Q: What does ML-HSE06+SOC give for In0.375Ga0.625P/In0.125Ga0.875As0.8125P0.1875 on GaAs(001) (remark: this method failed a lab check)?
A: The valence band discontinuity ΔEv (positive if higher in In0.375Ga0.625P) is -0.4 eV.

Q: What does ML-r2SCAN with HSE06 band edges give for Ti3Ir on Si(110), with segregated Ge (remark: this method failed a lab check)?
A: The φBn is 0.3 eV.

Task: estimate the ML-r2SCAN with HSE06's shift result for melt-quenched amorphous Te-Ge-Sb (16 at.% Ge and 11 at.% Sb, balance Te) (remark: a learned potential made the glass; this method failed a lab check).
Answer: estimated optical gap E_opt from Tauc extrapolation 0.6 eV

Task: estimate the ML-r2SCAN+rVV10 with HSE06 band edges result for Mo2B(101) [I4/mcm] on top of KNdTe2(10-14) [R-3m] (remark: this method failed a lab check; 4f levels left out).
Answer: φBn 0.4 eV

Q: What does ML-r2SCAN give for a neutral vacant Mg site in MgIrSn intermetallic [P-62c, No. 190] (Mg-rich conditions)?
A: The defect formation energy is 1.9 eV.

Q: What does ML-r2SCAN+rVV10 give for Cs5Ba4Ta4O16 [Cmmm]?
A: The formation energy is -2.9 eV/atom.

Task: estimate the ML-r2SCAN result for La12Ni6Bi intermetallic [C222_1, No. 20].
Answer: estimated band gap 0.0 eV

Task: estimate the ML-HSE06 result for Cs8HfMo6O24 (cesium hafnium molybdenum oxide) [C2/m, No. 12].
Answer: estimated band gap 5.6 eV

Q: What does ML-r2SCAN give for Pt4Ni intermetallic [P4/mmm, No. 123]?
A: The formation energy is -0.1 eV/atom.

Q: What does ML-r2SCAN give for CoNi12Ga3 intermetallic [P4/mmm, No. 123]?
A: The estimated band gap is 0.0 eV.

Q: What does ML-r2SCAN give for Hf2N2PC4 [P63/mmc]?
A: The formation energy is -0.5 eV/atom.

Q: What does ML-r2SCAN+rVV10 with HSE06 band edges give for a F atom occupying a S lattice site in Bi2Se2S [R-3m, No. 166] (remark: further charges may be stable)?
A: The E(+/0) - E_VBM is 0.8 eV.